Learned estimates of DFT results for real and hypothetical materials (not simulated directly):

When ScMgSnTe (scandium magnesium tin telluride) (P63mc) is calculated with ML-r2SCAN+rVV10, the formation energy is -0.72 eV/atom. We ran ML-r2SCAN+rVV10 with HSE06 band edges on substitutional nickel on the copper site (NiCu) in Cu2GaScTe4 (copper gallium scandium telluride) (I-42m) (remark: further charges may be stable) and found that its transition level above valence band (0/-1) is 1.11 eV.